Estimates, from a fitted model

Columns: ML-estimated melting point [K]; ML-estimated volume per atom [Å³ per atom]; ML-estimated Young modulus [GPa]; ML-estimated bulk modulus K [GPa]
WGa36Tb3: 767 17.90 93 76
As0.64P0.36: 892 21.2 60 32.5
LaLiK3Cl7: 877 28.0 25.1 20.4
CuErSnTe3: 1175 28.0 53 38.0
Mn2.94Ge0.9Si0.1: 1371 13.30 159 77
Ag2Rb: 747 28.8 29.0 28.3
FeMn2: 1535 12.07 209 135
Cr3Ni3I2O19: 946 13.12 72 46.8
AgBi(SnSe3)2: 915 26.6 39.8 38.7
Nd26In9Ni8 (space group P4/mbm): 1062 27.6 56 47.4
Y5La3O12: 2491 15.74 161 138
MoOBr4: 444 27.8 19.6 12.9
CsAuO2 (space group Cmcm): 1048 23.7 28.6 26.7
Sc5Y3S12: 1745 21.1 97 78
CuAsP2Se6: 699 23.8 33.0 27.9
ErNa3Br6: 868 30.3 21.4 16.4